Estimated by a model fitted to DFT

{"compound": "hexagonal GaN", "system": "As on N's site next to interstitial F", "method": "ML-estimated HSE06", "binding energy (positive if they attract) (Fermi level at the valence band's top) [eV]": 1.68}
{"compound": "rutile SnO2", "system": "Si substituting for O adjacent to Si occupying one Sn site", "method": "ML-predicted HSE06", "binding energy at E_F = the conduction band's bottom [eV]": 1}
{"compound": "monoclinic Ga2O3", "system": "substitutional Mg on the Ga site next to Ba substituting for Ga", "method": "ML-HSE06", "fixed-charge binding energy (q = -1) [eV]": 0.32}
{"compound": "monoclinic HfO2", "system": "one Na atom in place of a host Hf atom next to Se substituting for O", "method": "estimated HSE06", "defect-pair binding energy for Na_Hf(-3) + Se_O(+2) → Na_Hf–Se_O(-1) [eV]": 2.77}
{"compound": "cuprite Cu2O", "system": "nearest-neighbour configuration of a single H interstitial and the Ti_Cu substitutional defect", "method": "ML-estimated HSE06", "neutral binding energy [eV]": 1.33}
{"compound": "bixbyite In2O3", "system": "nearest-neighbour configuration of one Te atom in place of a host O atom and Si occupying one In site", "method": "ML-predicted HSE06", "binding energy (positive if they attract) (Si_In(+1) + Te_O(0) → Si_In–Te_O(+1)) [eV]": 0.92}
{"compound": "α-quartz SiO2", "space_group": "P3221", "system": "V_O-K_i pair", "method": "ML-predicted HSE06", "binding energy when E_F lies at mid-gap [eV]": 0.15}
{"compound": "diamond cubic Si", "system": "nearest-neighbour configuration of a single Si vacancy and one Cu atom in an interstitial position", "method": "estimated HSE06", "binding energy for v_Si(-2) + Cu_i(+1) → v_Si–Cu_i(-1) [eV]": 2.03}
{"compound": "β-Si3N4", "space_group": "P63/m", "system": "vacancy on the N site paired with a Na_i interstitial", "method": "estimated HSE06", "reaction energy gain for v_N(+1) + Na_i(+1) → v_N–Na_i(+2) [eV]": -0.13}
{"compound": "zinc-blende GaP", "system": "Al_Ga-Cu_Ga complex", "method": "surrogate HSE06", "binding energy (positive if they attract) (Al_Ga(0) + Cu_Ga(-2) → Al_Ga–Cu_Ga(-2)) [eV]": 0.02}
{"compound": "HfZrO4", "space_group": "Pc", "system": "extra, interstitial Fe atom beside Ga on the Hf site, an ordered alloy", "method": "ML-HSE06", "fixed-charge binding energy (q = +1) [eV]": 1.08}
{"compound": "zinc-blende SiGe", "system": "Be occupying one Ge site and Zr at a site normally held by Si on neighbouring sites, an ordered alloy", "method": "ML-predicted HSE06", "neutral-state association energy [eV]": 0.57}
{"compound": "hexagonal La2O3", "system": "Zr on La's site next to interstitial Co", "method": "surrogate HSE06", "binding energy (Fermi level at the conduction band's bottom) [eV]": 0.57}
{"compound": "2H-WSe2", "system": "interstitial Se next to one H atom in an interstitial position", "method": "ML-HSE06", "complex binding energy, H_i(+1) + Se_i(0) → H_i–Se_i(+1) [eV]": 0.25}
{"compound": "cubic Y2O3", "system": "nearest-neighbor pair of the O vacancy and a Ti_Y substitution", "method": "ML-predicted HSE06", "binding energy (positive if they attract) (Ti_Y(0) + v_O(+1) → Ti_Y–v_O(+1)) [eV]": 0.49}
{"compound": "θ-Al2O3", "space_group": "C2/m", "system": "single Sr atom replacing Al and Si occupying one Al site side by side", "method": "surrogate HSE06", "binding energy (positive if they attract) (Fermi level at the conduction band's bottom) [eV]": 0.13}
{"compound": "wurtzite AlN", "space_group": "P63mc", "system": "O_N-Ni_i pair", "method": "ML-predicted HSE06", "binding energy associated with O_N(0) + Ni_i(0) → O_N–Ni_i(0) [eV]": 1.05}
{"compound": "diamond-cubic Ge", "system": "single Te atom replacing Ge and an interstitial Mn atom on neighbouring sites", "method": "ML-predicted HSE06", "binding energy (positive if they attract) (Te_Ge(+2) + Mn_i(0) → Te_Ge–Mn_i(+2)) [eV]": 0.16}
{"compound": "3C-SiC", "system": "pair made of a Bi-on-Si substitution and a vanadium-on-C substitution", "method": "ML-predicted hybrid DFT (HSE06)", "binding energy E_b (neutral defects, positive if bound) [eV]": 0.65}
{"compound": "baddeleyite (ZrO2)", "system": "B atom occupying a Zr site paired with a F atom at an interstitial site", "method": "surrogate HSE06", "binding energy of the neutral pair [eV]": 1.73}
{"compound": "wurtzite ZnO", "system": "In_Zn-Sc_Zn complex", "method": "estimated HSE06", "E_B (neutral) [eV]": -0.45}
{"compound": "zinc-blende ZnSe", "system": "H_i interstitial next to an O interstitial", "method": "ML-predicted HSE06", "binding energy at E_F = the valence band's top [eV]": 0.4}
{"compound": "bulk 2H-WS2", "system": "tellurium at a sulfur site paired with a carbon atom at an interstitial site", "method": "ML-predicted HSE06", "binding energy (positive if they attract) (Te_S(0) + C_i(+1) → Te_S–C_i(+1)) [eV]": 0.09}
{"compound": "crystalline InGaZnO4, with Ga and Zn ordered in rows", "system": "single Mg atom replacing Zn paired with Y at a site normally held by In at nearest-neighbour distance", "method": "estimated HSE06", "binding energy in the neutral charge state [eV]": 0.02}